Approximate values: calculated results with some random noise added.

At the approximate HSE06 level, the valence band offset (In0.5Al0.5P less In0.5Ga0.5P) for the interface of In0.5Al0.5P on In0.5Ga0.5P(001) is -0.2 eV.
Going by approximate r²SCAN, the valence band offset (In0.5Ga0.5As less InP) for the interface of In₀.₅Ga₀.₅As grown on (001) InP should be about 0.42 eV.
In the case of the interface of In₀.₅Ga₀.₅As grown on (001) InP, the valence band offset (In0.5Ga0.5As less InP) from approximate r²SCAN is about 0.6 eV.
Checked the approximate HSE06 valence band offset (In0.5Ga0.5P less GaAs) for the interface of In₀.₅Ga₀.₅P grown on (001) GaAs and got about -0.1 eV.
